Mg1 Na1 O4 V1(010) (Cmcm, no. 63) by ML-DFT-LDA → valence band maximum below the vacuum level 7.4 eV